These notes report only estimates from a machine-learned model of what the named methods would give, not calculations or measurements. Some random noise has been added.

Our ML-hybrid DFT (HSE06) estimate of the total cluster binding energy for a monovacancy with three Sn and one P substituted in its first shell in diamond-cubic Ge (Fd-3m) (remark: all defects neutral) is about 3.01 eV.
For a complex of Fe in an interstitial position and an Au-for-Si substitution in zinc-blende Si0.5Ge0.5 (ordered mixed crystal), the E_b (energy released on pairing) for neutral defects at the ML-hybrid DFT (HSE06) level of theory is 0.87 eV.
For the binding energy (positive if they attract) (between neutral defects) for Sc on Si's site next to interstitial Cr in diamond cubic Si (Fd-3m), the ML-hybrid DFT (HSE06) value is 2.39 eV.
This section concerns the RuAl (110)-on-Al₂O₃ (100) (β-gallia structure) interface carrying a sheet density of 5.1e14 Si atoms per cm² (remark: not checked against measurements), whose relaxed work of separation (impurity left on the energetically preferred surface) in ML-DFT (r2SCAN) is 0.2 J m-2.
System: Hf₅Ge₃ (Mn5Si3 type) on Ge (111) with the Li_i defect at the interface (remark: an idealized interface); functional: ML-DFT (r2SCAN); interfacial segregation energy (energy at the preferred interface site, taking the semiconductor interior as zero): -0.5 eV.
The incremental binding energy (separate cluster and interstitial minus the combined complex, all neutral) for an interstitial Cu atom attached to a vacancy with one S on neighbouring lattice sites in diamond-cubic Ge, according to ML-hybrid DFT (HSE06), is about 3.0 eV.
Based on ML-DFT (r2SCAN), the interface segregation energy for an interstitial Ni atom at the Na (bcc)/SiGe (110) interface (remark: an idealized interface) is estimated at -0.8 eV.
Density functional theory with ML-hybrid DFT (HSE06) puts the sequential binding energy (energy with which the preformed neutral cluster holds one further neutral interstitial) for a vacancy whose nearest neighbours include four Sn in Ge with the vanadium interstitial attached at 2.1 eV.
For the binding energy of the complex for neutral pair from neutral constituents (isolated defects minus complex) for the O-F pair (O_Ge–F_i) in zinc-blende SiGe (#216, ordered arrangement of the alloy atoms), the ML-hybrid DFT (HSE06) value is 2.61 eV.
The ML-DFT (r2SCAN) prediction for the interface segregation energy (lowest-energy interface site minus semiconductor bulk site) of Bi (arsenic type) on Si (111) with a single Au interstitial at the interface (remark: an idealized interface) is about -1.95 eV.
Modelling ZrGe on Ge (110) with the Sn-on-Ge substitution at the interface (remark: an idealized interface) with ML-DFT (r2SCAN), one finds that the bulk-to-interface transfer energy (dopant energy at the best interface site minus that in the semiconductor) is -0.3 eV.
Result for a complex of S on the Ge site and W at an interstitial site (S_Ge–W_i) in zinc-blende Si0.5Ge0.5 (F-43m, No. 216, ordered alloy), ML-hybrid DFT (HSE06) level, association energy (neutral defects, positive if bound): 1.34 eV.
The value we adopt for the ML-hybrid DFT (HSE06) pairing energy (neutral pair from neutral constituents, > 0 is attractive) of a pair made of substitutional Pt on the Ga site and an interstitial Al atom (Pt_Ga–Al_i) in GaP is 2.0 eV.
Here the E_b (neutral pair from neutral constituents, energy cost of separating the pair) for the Cl(O)-P(Zr) complex in zircon-type ZrSiO₄ is given by ML-hybrid DFT (HSE06) as 3.0 eV.
At the ML-DFT (r2SCAN) level, the best-site segregation energy for substitutional P on the Si site in the interfacial region of Pt₂Ge/Si (111) (remark: an idealized interface) is -0.6 eV.
We report the ML-r2SCAN+rVV10 interfacial work of separation for a film of Pb (111) on Nb-terminated NbB₂ (0001) (aluminium diboride type) with B at a coverage of 0.86 ML at the interface (remark: this method has passed no lab check, and failed one on pairs that react) as 2.1 J m-2.
For Zn occupying one Si site at the junction of NbIr and Si (001) (remark: an idealized interface), we find the ML-DFT (r2SCAN) bulk-to-interface transfer energy (dopant energy at the best interface site minus that in the semiconductor) to be about -2.7 eV.
Next is a single Mo interstitial bound to a vacancy with four Al on neighbouring lattice sites in Si, where ML-hybrid DFT (HSE06) puts the trapping energy (energy released when the neutral cluster binds one more neutral interstitial) at 2.4 eV.
